{"compound": "MgGa2SiN4", "space_group": "I-42m, no. 121", "method": "ML-DFT (r2SCAN)", "r2SCAN high-frequency relative permittivity": 4.75}
{"compound": "TaVO5", "space_group": "Pnma, no. 62", "method": "ML-hybrid DFT (HSE06)", "ε_inf": 4.02}